Task: estimate the ML-r2SCAN+rVV10 with HSE06 band edges result for TiSi₂ (001) (Fddd)/SiS₂ (100) (remark: this method failed a lab check).
Answer: Ec − EF at the interface 1.1 eV

Task: estimate the ML-r2SCAN+rVV10 with HSE06 band edges result for TiSe (101̄0)/SrGeO₃ (111̄), fit 2 (remark: this method failed a lab check).
Answer: Ec − EF at the interface 0.5 eV

Q: What does ML-r2SCAN+rVV10 with HSE06 band edges give for P6/mmm LaGa2(10-11) on P42/mnm SnO2(100), fit 2 (remark: this method failed a lab check)?
A: The Ec − EF at the interface is -0.5 eV.

Task: estimate the ML-r2SCAN+rVV10 with HSE06 band edges result for tetragonal MoO₂ (001)/Lu₂Si₂O₇ (110) (remark: this method failed a lab check).
Answer: Ec − EF at the interface 2.9 eV

Task: estimate the ML-r2SCAN+rVV10 with HSE06 band edges result for Pm-3m Sc3InN(111) on Fdd2 Au2O3(110) (remark: this method failed a lab check).
Answer: Ec − EF at the interface 1.2 eV

Q: What does ML-r2SCAN+rVV10 with HSE06 band edges give for Pmmn RuB2(100) on Cmcm DyCl3(010) (remark: this method failed a lab check; 4f levels left out)?
A: The Ec − EF at the interface is 0.7 eV.

Task: estimate the ML-r2SCAN+rVV10 with HSE06 band edges result for ScRh₃ (111)/t-ZrO₂ (100), fit 3 (remark: this method failed a lab check).
Answer: Ec − EF at the interface 1.7 eV

Task: estimate the ML-r2SCAN+rVV10 with HSE06 band edges result for HfRu (111)/Mg₂Si (111) (remark: this method failed a lab check).
Answer: Ec − EF at the interface 0.0 eV

Q: What does ML-r2SCAN+rVV10 with HSE06 band edges give for MnBi (101̄0)/TlF₃ (101) (remark: this method failed a lab check)?
A: The Ec − EF at the interface is -0.7 eV.

Task: estimate the ML-r2SCAN+rVV10 with HSE06 band edges result for LaBi (100)/CoAl₂O₄ (100) (remark: this method failed a lab check).
Answer: Ec − EF at the interface 2.5 eV

Q: What does ML-r2SCAN+rVV10 with HSE06 band edges give for ZrNi₃ (101̄1)/Pb₂ZrTiO₆ (110) [perovskite (100)] (remark: this method failed a lab check)?
A: The Ec − EF at the interface is 0.6 eV.

Task: estimate the ML-r2SCAN+rVV10 with HSE06 band edges result for CoSi (100)/ZnSb (100) (remark: this method failed a lab check).
Answer: Ec − EF at the interface 0.6 eV

Task: estimate the ML-r2SCAN+rVV10 with HSE06 band edges result for Fm-3m Cu(111) on Fdd2 Au2O3(110) (remark: this method failed a lab check).
Answer: Ec − EF at the interface 1.4 eV

Task: estimate the ML-r2SCAN+rVV10 with HSE06 band edges result for P63/mmc Tc(0001) on R3c LiNbO3(11-20) (remark: this method failed a lab check).
Answer: Ec − EF at the interface 0.9 eV

Q: What does ML-r2SCAN+rVV10 with HSE06 band edges give for Fm-3m Ag(100) on P63/mmc BN(0001) (remark: this method failed a lab check)?
A: The Ec − EF at the interface is 2.3 eV.

Task: estimate the ML-r2SCAN+rVV10 with HSE06 band edges result for NdMg₂ (110)/ScNbO₄ (010) (remark: this method failed a lab check; 4f levels left out).
Answer: Ec − EF at the interface 0.6 eV